Estimates for ideal, clean interfaces

ML-r2SCAN+rVV10 gives Ga(010) on top of anti-CdI2-type Ta₂C(01−11) (remark: this method has passed no lab check, and failed one on pairs that react) a reversible work per unit area to separate the interface into two free surfaces of 2.7 J/m^2.
ML-r2SCAN+rVV10 predicts that Bi₄Te₃(10-14) (R-3m)/TlBiTe₂(0001) (R-3m) has a work per unit area to separate the interface into two free surfaces of 0.4 J/m^2.
ML-r2SCAN+rVV10 gives Co₂MnSi(110) (Fm-3m)/Ta₂B(101) (I4/mcm) a work per unit area to separate the interface into two free surfaces of 4.4 J/m^2.
ML-r2SCAN+rVV10 predicts that Al(111) (Fm-3m)/MgGeN₂(100) (Pna2₁) (remark: this method failed a lab check: work of separation) has a work per unit area to separate the interface into two free surfaces of 1.9 J/m^2.
ML-r2SCAN+rVV10 gives Fm-3m Pt(100) on F-43m TbNiSb(100) (remark: this method failed a lab check: work of separation) a work per unit area to separate the interface into two free surfaces of 3.8 J/m^2.
ML-r2SCAN+rVV10 predicts that R-3m NaRhO2(10-14) on I-42d CuGaS2(103) has a work per unit area to separate the interface into two free surfaces of 0.8 J/m^2.
ML-r2SCAN+rVV10 gives Al(111) (Fm-3m)/RuSe₂(100) (Pa-3) (remark: this method failed a lab check: work of separation) a work per unit area to separate the interface into two free surfaces of 1.3 J/m^2.
ML-r2SCAN+rVV10 predicts that Ti₃Al(0001) (P6₃/mmc)/Au(110) (Fm-3m) has a work per unit area to separate the interface into two free surfaces of 3.6 J/m^2.
ML-r2SCAN+rVV10 predicts that Tl(0001) on top of wolframite-type InTaO₄(−111) (remark: this method failed a lab check: a work of adhesion's change between two substrates) has a reversible work per unit area to separate the interface into two free surfaces of 0.6 J/m^2.
ML-r2SCAN+rVV10 predicts that I41/amd Mo2N(001) on Fm-3m PaN(111) has a work per unit area to separate the interface into two free surfaces of 4.3 J/m^2.
ML-r2SCAN+rVV10 predicts that ZrTe(11-20) (P-6m2)/CoPt(100) (P4/mmm) has a work per unit area to separate the interface into two free surfaces of 3.3 J/m^2.
ML-r2SCAN+rVV10 predicts that Pm-3m TmMg(100) on Pnma K2SO4(001) (remark: this method failed a lab check: work of separation) has a work per unit area to separate the interface into two free surfaces of 0.5 J/m^2.
ML-r2SCAN+rVV10 predicts that P63/mmc Mg(10-10) on I4/mcm V5Si3(101) has a work per unit area to separate the interface into two free surfaces of 2.4 J/m^2.
ML-r2SCAN+rVV10 gives LuS(100) (Fm-3m)/Ba₂ZrO₄(001) (I4/mmm) (remark: this method failed a lab check: work of separation) a work per unit area to separate the interface into two free surfaces of 0.6 J/m^2.
ML-r2SCAN+rVV10 predicts that MnIr(112) (P4/mmm)/CdSe(110) (F-43m) (remark: this method failed a lab check: work of separation) has a work per unit area to separate the interface into two free surfaces of 1.7 J/m^2.
ML-r2SCAN+rVV10 gives BiNbO₄(010) (Pnna)/Zn₂PN₃(100) (Cmc2₁) a work per unit area to separate the interface into two free surfaces of 1.1 J/m^2.